# Learned estimates of DFT results for materials that may not exist (not calculations)

| compound | space group | system | method | remark | result |
|---|---|---|---|---|---|
| titanium niobium oxide TiNbO4 | Cm | migration of the oxygen interstitial, path: the easiest | ML-r2SCAN on a learned potential's paths | - | migration barrier 0.5 eV |
| Ca2In/InP(100) | - | - | ML-r²SCAN | - | interface energy -1.1 J/m² |
| thallium barium selenide Tl2BaSe4 | P41 | - | ML-r2SCANh | - | static permittivity 18 |
| Fr3Cu2Cl7 | Ccce | (111) surface, from the bulk band edges | ML-HSE | - | ionization potential 6.8 eV |
| NbSbS5 | C2/c | - | ML-r²SCAN | - | shear modulus 13 GPa |
| hexagonal BN(0001) covered by hexagonal CdSe(10-10) | - | - | ML-r2SCAN+rVV10 | this method failed a lab check | work of separation 0.2 J/m² |
| francium thorium fluoride Fr2ThF7 | C2/c | - | ML-r²SCAN | - | hole mass 13 m_e |
| monolayer SnO on ZrSiTe | - | - | ML-r2SCAN+rVV10 | - | unrelaxed work of separation 0.4 J/m² |
| amorphous SiO2–HfO2–CaO (60 mol% SiO2, 35 mol% HfO2, 5 mol% CaO) | - | - | ML-r²SCAN | a learned potential made the glass | static dielectric constant 8 |
| amorphous Pr2O3 on monolayer MoS2 | - | - | ML-r2SCAN with hybrid band edges | a learned potential made the glass; this method failed a lab check; 4f levels left out | electron barrier 3.5 eV |
| YTe/O-terminated diamond(100) | - | - | ML-r2SCAN with HSE06 band edges | this method failed a lab check | electron barrier 3.5 eV |
| Ba2GeN2 | P42/mbc | - | ML-r²SCAN | - | energy of formation -0.7 eV per atom |